Within ML-r2SCAN, Ag3 Ga1 Sr1 (I4mm) is found to have an interband ε2 (1.25 eV) of 26.
Within ML-r2SCAN, H1 O4 P1 Zn1 (R$\bar{3}$) is found to have a hole mass (along c) of 8 m_e.
Within ML-r2SCAN, K1 O4 Sc1 Ti1 (P4/nmm) is found to have a strongest infrared line of 415 cm-1.
Within ML-r2SCAN, Mg1 O2 Sr1 (I2$_{1}$2$_{1}$2$_{1}$) is found to have an electron polaron binding of 134 meV.